Surrogate-model predictions

tetragonal rutile SnO2, V_O defect in the first coordination shell of the Hf-on-Sn substitution
functional: ML-estimated HSE06
pair binding energy (Hf_Sn(0) + v_O(0) → Hf_Sn–v_O(0)): -0.3 eV

bixbyite In2O3, O monovacancy adjacent to one S atom in place of a host O atom
functional: ML-predicted HSE06
association energy for S_O(0) + v_O(+2) → S_O–v_O(+2): 0.54 eV

Cu2O in Pn-3m, nearest-neighbour configuration of N occupying one O site and Sc occupying one Cu site
functional: ML-HSE06
stabilization energy of the pair in N_O(-1) + Sc_Cu(+1) → N_O–Sc_Cu(0): 0.93 eV

zinc-blende ZnTe, Fe on the Zn sublattice and the Ti_Zn substitutional defect side by side
functional: estimated HSE06
Fermi-level-dependent binding energy at the valence band's top: -0.03 eV

zinc-blende GaAs, Nb atom occupying a Ga site paired with a Zn_Ga substitution
functional: ML-HSE06
binding energy with the Fermi level at the conduction band's bottom: 0.05 eV

wurtzite ZnO in P63mc, In on Zn's site next to interstitial Zn
functional: ML-predicted HSE06
neutral complex dissociation energy: -0.5 eV

hexagonal GaN, Ti at a site normally held by Ga with Fe occupying one Ga site as its nearest neighbour
functional: surrogate HSE06
binding energy of the neutral pair: 0.82 eV

θ-Al2O3 in C2/m, Y-on-Al substitution adjacent to S occupying one O site
functional: ML-predicted HSE06
binding energy (positive if they attract) (between neutral defects): 0.06 eV

diamond cubic Si, nearest-neighbour configuration of a single H atom replacing Si and Bi at a site normally held by Si
functional: ML-estimated HSE06
pair binding energy (Bi_Si(+1) + H_Si(-1) → Bi_Si–H_Si(0)): 1.08 eV

zinc-blende GaP, Sn occupying one Ga site adjacent to interstitial Fe
functional: estimated HSE06
binding energy for Sn_Ga(+1) + Fe_i(+1) → Sn_Ga–Fe_i(+2): -0.47 eV

crystalline InGaZnO4, with Ga and Zn ordered in rows, complex of a Hf_Ga substitution and a La_Zn substitution
functional: ML-predicted HSE06
neutral-state association energy: -0.12 eV

alpha-quartz SiO2 in P3221, Ag on Si's site next to Mg on Si's site
functional: ML-predicted HSE06
energy released by the reaction Ag_Si(0) + Mg_Si(+1) → Ag_Si–Mg_Si(+1): 2.7 eV

HfSiO4 in I41/amd, substitutional P on the Si sublattice paired with a Zr_Hf substitution
functional: ML-estimated HSE06
association energy for P_Si(-1) + Zr_Hf(-1) → P_Si–Zr_Hf(-2): 0.21 eV

w-AlN, O_N-P_Al pair
functional: ML-HSE06
pair binding energy at total charge +1: 1.28 eV

tetragonal SrTiO3, Mo on Sr's site next to Na on Sr's site
functional: estimated HSE06
binding energy (positive if they attract) (Mo_Sr(+3) + Na_Sr(-1) → Mo_Sr–Na_Sr(+2)): 0.12 eV

zinc-blende SiGe in F-43m, Ga on Si's site next to interstitial Fe, an ordered alloy
functional: ML-predicted HSE06
binding energy (positive if they attract) (Ga_Si(-1) + Fe_i(+1) + h⁺ → Ga_Si–Fe_i(+1)): 0.44 eV

rutile GeO2 in P42/mnm, substitutional Nb on the Ge site adjacent to Mo at a site normally held by Ge
functional: estimated HSE06
charge-neutral pair binding energy: 0.43 eV

hexagonal La2O3, zinc at a lanthanum site beside carbon at a lanthanum site
functional: ML-HSE06
pair binding energy at total charge -5: 0.19 eV

zinc-blende InP in F-43m, Cl on P's site next to Sn on In's site
functional: ML-predicted HSE06
binding energy of the pair in charge state +3: -0.89 eV

monoclinic ZrO2, Na atom at an interstitial site beside a V_Zr vacancy
functional: surrogate HSE06
binding energy for all-neutral constituents: 5.2 eV

rhombohedral LaAlO3, lithium atom at an interstitial site beside substitutional gallium on the lanthanum sublattice
functional: ML-predicted HSE06
association energy for Ga_La(0) + Li_i(+1) → Ga_La–Li_i(+1): 0.53 eV

monoclinic HfO2 in P21/c, complex of Cu on the Hf site and substitutional Mg on the Hf sublattice
functional: ML-estimated HSE06
binding energy (positive if they attract) (Cu_Hf(-1) + Mg_Hf(0) → Cu_Hf–Mg_Hf(-1)): 1.18 eV

β-Si3N4 in P63/m, vacancy of Si next to interstitial K
functional: ML-HSE06
fixed-charge binding energy (q = 0): 2.61 eV

4H-SiC in P63mc, single Bi atom replacing C with the F_i defect as its nearest neighbour
functional: ML-HSE06
energy gain upon Bi_C(+1) + F_i(-1) → Bi_C–F_i(0): 1.17 eV